# ML estimates

Within ML-r²SCAN, orthorhombic Ti<sub>3</sub>Ca<sub>4</sub>Ge in Pmm2, orthorhombic is found to have a DOS at E<sub>F</sub> of 0.55 per eV per atom.
Within ML-r²SCAN, orthorhombic CuAs<sub>4</sub>N<sub>7</sub> in Pmn2<sub>1</sub>, orthorhombic is found to have a valence-band density-of-states effective mass of 7 m0.
LiCuSc2Se4 in Pm was studied in ML-r²SCAN+rVV10 and r²SCAN, where its largest thin-film piezoelectric coefficient e<sub>31</sub>,f equals 0.35 C m⁻².
rhombohedral P<sub>2</sub>PoSe<sub>2</sub> in R3m, rhombohedral was studied in ML-r²SCAN+rVV10, where its mass density equals 6.0 g/cm3.
SrPd4Zn8 in I4/mmm was studied in ML-r²SCAN, where its volume-normalized absorption cross section of a small nanosphere in water (700–1350 nm) equals 3.3 μm²/μm³.
Cs2LiInP2 in Ibam was studied in ML-r²SCAN+rVV10 shifted to the HSE06 gap, where its refractive index n in the crystallographic c direction at λ = 589 nm equals 3.1.
monoclinic Mg<sub>5</sub>Cd<sub>2</sub>Si<sub>8</sub>O<sub>22</sub>F<sub>2</sub> in C2/m, monoclinic was studied in ML-r²SCAN, where its polaron effective mass m*<sub>p</sub> (electron) equals 0.8 m0.
Hf9ZrTi2N4O2 in P63/mmc was studied in ML-r²SCAN, where its root mean square (RMS) electron velocity on the Fermi surface equals 2.9 ×10⁵ m/s.
Within ML-r²SCAN with HSE06 band edges, a MgLa contact to AlGaSb<sub>2</sub> (001) (remark: this method failed a lab check) is found to have a φ<sub>Bp</sub> of 0.7 eV.
Ba2MgSi2O7 in P-421m was studied in ML-r²SCAN, where its effective mass of electrons along the crystallographic c axis equals 0.5 m0.
monoclinic In<sub>2</sub>VPO<sub>8</sub> in Cm, monoclinic was studied in ML-r²SCAN shifted to the HSE06 gap, where its α<sub>direct</sub> at λ = 589 nm equals 0 per μm.
Within ML-r²SCAN, monoclinic Au<sub>9</sub>Sn<sub>3</sub>Cu<sub>20</sub>Co<sub>6</sub> in P2/c, monoclinic is found to have an interband ε<sub>2</sub> at 5 eV of 6.1.
Si2SnGe2P in I4mm was studied in ML-r²SCAN, where its hyperbolic window width equals 0.21 eV.
Within ML-r²SCAN, monoclinic NbSr<sub>7</sub>Ge<sub>2</sub>N<sub>9</sub> in P2<sub>1</sub>/m, monoclinic is found to have an E<sub>b</sub> (hole polaron) of 168 meV.
tetragonal Al<sub>2</sub>TeS<sub>2</sub> in I4<sub>1</sub>md, tetragonal was studied in ML-r²SCAN+rVV10, where its estimated minimum vertical band gap in the presence of SOC equals 3.0 eV.
Within ML-r²SCAN, Zn8PtAl2 in C2/m is found to have a visible light transmittance of a 10 nm film of 14 %.